According to ML-r²SCAN+U, TlVF3 (space group Pm-3m) has a distance to the next valence band of its spin of 0.000 eV.
At the ML-r2SCAN meta-GGA level, CaMoB4 (space group P6/mmm) shows a density of 4.86 g/cm³.
According to ML-r²SCAN+U, Co2HfSnO6 (space group Pna21) has a distance to the next valence band of its spin of 0.001 eV.
At the ML-r²SCAN+rVV10 level, Fr2Rb2VS3 (space group Cm) shows an electron mass (along c) of 0.99 m_e.
At the ML-r²SCAN with spin–orbit coupling level, SrZn2MoN4 (space group Pmn2_1) shows a valence spin splitting of 0.03 meV.
According to ML-r2SCAN meta-GGA, SrCu(CrO4)2 (space group P-1) has a volume of 12.7 Å³ per atom.
At the ML-r2SCAN meta-GGA level, SmReB4 (space group Pbam) shows a states at Fermi level with spin-orbit coupling of 0.243 per eV per atom.
According to ML-r²SCAN+U, Sr2Cu8Fe6O15 (space group C2) has a lead of parallel spins over the best other order of -258 meV per magnetic atom.
According to ML-r2SCAN meta-GGA, Rb2SnO3 (space group Cmce) has a vibrational free energy (50 K) of 43.9 meV/atom.
At the ML-r²SCAN+rVV10 level, Zr(0001) deposited on TaN-terminated Ta2N(10−11) (remark: this method failed a lab check) shows a contact angle of 16 degrees.
According to ML-r²SCAN+U, PrMn2O5 (space group Pbam) has a universal anisotropy index of 0.34.
At the ML-r2SCAN meta-GGA level, CaZnPF (space group P4/nmm) shows a vibrational free energy (100 K) of 36.8 meV/atom.
At the ML-r2SCAN meta-GGA level, VFe8Pt6 (space group P4/ncc) shows a spin polarisation at Fermi level of -58 %.
At the ML-r2SCAN meta-GGA level, MgPdHf (space group Pmmm) shows a cohesive energy of 4.54 eV/atom.
According to ML-r2SCAN meta-GGA, YSc5Rh4 (space group P4/mmm) has a unscreened plasma energy of free electrons of 3.29 eV.
At the ML-r2SCAN meta-GGA level, LaAu6Sn2 (space group P4/mmm) shows a daylight through a 10 nm film of 23.6 %.
According to ML-HSE06 hybrid DFT, Ag3Si(VO3)F6 (space group P6_3/mmc) has a birefringence of 0.100.
At the ML-r²SCAN+U level, MnFeV(PO4)3 (space group R3c) (for T = 300 K) shows a median lifetime (heat carriers) of 3.66 ps.
According to ML-r2SCAN meta-GGA, Ba3Cu4Ag8Ru (space group P3) has a colour CIELAB (L*) of 80.7.
According to ML-r²SCAN with spin–orbit coupling, AlGa3Ag6B2Se12 (space group I-42m) has a valence spin splitting coefficient α of 0.3438 eV Å.
At the ML-r²SCAN+rVV10 level, Ag2HgSiTe4 (space group I-4) shows a hole mass (along c) of 0.42 m_e.
At the ML-r²SCAN+U and HSE06 level, SrZnMnF6 (space group P312) shows a largest clamped film e31f of 0.126 C/m².
According to ML-r²SCAN+rVV10, PdCu3O2(SeO3)2Br (space group Pmmn) has a distance to the next valence band of its spin of 0.006 eV.
At the ML-r2SCAN meta-GGA level, Li2NiGe2 (space group P42/mnm) shows a resistivity times mean free path along best axis of 13.7 ×10⁻¹⁶ Ω m².